Estimated by a model fitted to DFT

ML-estimated r²SCAN+rVV10 run on AgMg(110) on Re-ended ReB2(0001) (rhenium diboride structure) (remark: this method has passed no lab check, and failed one on pairs that react) finished: work of interfacial separation per unit area = 3.3 J m-2
ML-estimated r²SCAN+rVV10 run on Tl(101̄0) (P6₃/mmc)/Ta₃N₅(001) (Cmcm) (remark: this method failed a lab check: work of separation) finished: interface separation energy = 0.9 J m-2